Task: estimate the ML-r²SCAN result for calcium pyrovanadate [No. 2].
Answer: magnetisation 0.002 T

Q: What does ML-r2SCAN+rVV10 give for Be7Te12S14 [No. 143]?
A: The magnetic moment is 0.000 μB per atom.

Task: estimate the ML-r2SCAN+U shifted to the HSE06 gap result for Sr5Mn3O12F [P63/m].
Answer: refractive index at long wavelengths 1.88

Task: estimate the ML-r²SCAN result for ZrPd2Zn [Fm-3m].
Answer: absorption of a small sphere in water (700 to 1350 nm) 7.74 μm²/μm³